tetragonal CuMg2Mo in I4/mmm, #139 was studied in ML-r²SCAN, where its ρ equals 5.2 g/cc.

Na5In3Cu10S12 in Pmmn was studied in ML-r²SCAN, where its ρ equals 4.4 g/cc.